Compound & Method & Remark & Predicted Tauc gap [eV] \\
\hline
non-crystalline Ge19As21Se60 & ML-r²SCAN with HSE06's shift & a learned potential made the glass; this method failed a lab check & 1.63 \\
non-crystalline Si0.76La0.14B0.1O0.465N0.944 & ML-r²SCAN with HSE06's shift & a learned potential made the glass; this method failed a lab check & 4.55 \\
amorphous La77Ca19Al4 oxide & ML-r²SCAN with HSE06's shift & a learned potential made the glass; this method failed a lab check & 4.84 \\
non-crystalline (BaO)0.58(TiO2)0.36(SiO2)0.06 & ML-r²SCAN with HSE06's shift & a learned potential made the glass; this method failed a lab check & 4.80 \\
non-crystalline (B2O3)0.8(Bi2O3)0.12(Ta2O5)0.08 & ML-r²SCAN with HSE06's shift & a learned potential made the glass; this method failed a lab check & 5.05 \\
non-crystalline (HfO2)0.824(Al2O3)0.1(Nb2O5)0.076 & ML-r²SCAN with HSE06's shift & a learned potential made the glass; this method failed a lab check & 4.44 \\
non-crystalline (SiO2)0.76(BaO)0.24 & ML-r²SCAN with HSE06's shift & a learned potential made the glass; this method failed a lab check & 6.32 \\
non-crystalline Si0.87Ca0.13O0.129N1.161 & ML-r²SCAN with HSE06's shift & a learned potential made the glass; this method failed a lab check & 4.56 \\
amorphous Si53P28Ba19 oxide & ML-r²SCAN with HSE06's shift & a learned potential made the glass; this method failed a lab check & 6.94 \\
amorphous Hf68Ge20Pb12 oxide & ML-r²SCAN with HSE06's shift & a learned potential made the glass; this method failed a lab check & 4.59 \\
non-crystalline (PbO)0.68(WO3)0.165(GeO2)0.124(Nb2O5)0.031 & ML-r²SCAN with HSE06's shift & a learned potential made the glass; this method failed a lab check & 3.39 \\
amorphous Zr51Si25Nb14Ta10 oxide & ML-r²SCAN with HSE06's shift & a learned potential made the glass; this method failed a lab check & 4.64 \\
non-crystalline Ge56Se20S24 & ML-r²SCAN with HSE06's shift & a learned potential made the glass; this method failed a lab check & 0.69 \\
amorphous Al67Ta20Hf13 oxide & ML-r²SCAN with HSE06's shift & a learned potential made the glass; this method failed a lab check & 5.07 \\
amorphous Hf39Zr25Te19La17 oxide & ML-r²SCAN with HSE06's shift & a learned potential made the glass; this method failed a lab check & 4.27 \\
non-crystalline In29Te27Se44 & ML-r²SCAN with HSE06's shift & a learned potential made the glass; this method failed a lab check & 1.00 \\
non-crystalline (SiO2)0.55(ZnO)0.45 & ML-r²SCAN with HSE06's shift & a learned potential made the glass; this method failed a lab check & 4.26 \\
non-crystalline (ZrO2)0.837(Ga2O3)0.163 & ML-r²SCAN with HSE06's shift & a learned potential made the glass; this method failed a lab check & 5.11 \\
amorphous Si92Zn8 oxynitride with 50% N & ML-r²SCAN with HSE06's shift & a learned potential made the glass; this method failed a lab check & 4.75 \\
amorphous Al83Mn17 oxide & ML-r²SCAN with HSE06's shift & a learned potential made the glass; this method failed a lab check & 3.98 \\
non-crystalline (TiO2)0.44(ZrO2)0.43(GeO2)0.13 & ML-r²SCAN with HSE06's shift & a learned potential made the glass; this method failed a lab check & 4.28 \\
non-crystalline (Ta2O5)0.212(WO3)0.352(GeO2)0.255(TiO2)0.182 & ML-r²SCAN with HSE06's shift & a learned potential made the glass; this method failed a lab check & 4.23 \\
non-crystalline (ZnO)0.451(HfO2)0.393(Ta2O5)0.156 & ML-r²SCAN with HSE06's shift & a learned potential made the glass; this method failed a lab check & 4.78 \\
non-crystalline (ZrO2)0.795(Y2O3)0.205 & ML-r²SCAN with HSE06's shift & a learned potential made the glass; this method failed a lab check & 5.19 \\